Predictions of a model fitted to DFT (not calculations):

At the ML-r²SCAN level, the amorphous HfO2–crystalline Hf3SiN4 interface, with 4.5 O/nm² at the interface (remark: a learned potential made the glass; this method failed a lab check) shows an EWF of 3.9 eV. At the ML-r²SCAN level, the amorphous ZrO2–Ru3Rh interface (remark: a learned potential made the glass; this method failed a lab check) shows an EWF of 4.5 eV. At the ML-r²SCAN level, the amorphous ZrO2–largely disordered Cr3Ca interface, with 4.5 O/nm² at the interface (remark: a learned potential made the glass; this method failed a lab check) shows an EWF of 3.5 eV. At the ML-r²SCAN level, the amorphous HfO2–crystalline Ti3TaC4 interface (remark: a learned potential made the glass; this method failed a lab check) shows an EWF of 4.4 eV. At the ML-r²SCAN level, the amorphous ZrO2–largely disordered Pt3Ca interface (remark: a learned potential made the glass; this method failed a lab check) shows an EWF of 4.3 eV. According to ML-r²SCAN, the amorphous Al2O3–crystalline PbSc interface, with 7 O/nm² at the interface (remark: a learned potential made the glass; this method failed a lab check) has an EWF of 4.1 eV. According to ML-r²SCAN, La3Mg on amorphous SiO2 (remark: a learned potential made the glass; this method failed a lab check) has an EWF of 3.2 eV. According to ML-r²SCAN, the amorphous ZrO2–Pb3Mg interface (remark: a learned potential made the glass; this method failed a lab check) has an EWF of 3.7 eV. At the ML-r²SCAN level, HfNb on amorphous Al2O3 (remark: a learned potential made the glass; this method failed a lab check) shows an EWF of 3.7 eV. According to ML-r²SCAN, the amorphous HfO2–Ta3Sc interface (remark: a learned potential made the glass; this method failed a lab check) has an EWF of 3.5 eV. At the ML-r²SCAN level, crystalline NbZrN2 on amorphous HfO2 (remark: a learned potential made the glass; this method failed a lab check) shows an EWF of 3.5 eV. According to ML-r²SCAN, the amorphous HfO2–crystalline IrNb interface, with 7 O/nm² at the interface (remark: a learned potential made the glass; this method failed a lab check) has an EWF of 4.6 eV. According to ML-r²SCAN, the amorphous Al2O3–crystalline Zr3TaN4 interface, with 7 O/nm² at the interface (remark: a learned potential made the glass; this method failed a lab check) has an EWF of 4.7 eV. According to ML-r²SCAN, the amorphous HfO2–SrMo interface (remark: a learned potential made the glass; this method failed a lab check) has an EWF of 3.3 eV. At the ML-r²SCAN level, the amorphous Al2O3–PdTa interface (remark: a learned potential made the glass; this method failed a lab check) shows an EWF of 4.3 eV. According to ML-r²SCAN, Sn3Pt on amorphous ZrO2 with 7 O/nm² between them (remark: a learned potential made the glass; this method failed a lab check) has an EWF of 4.8 eV.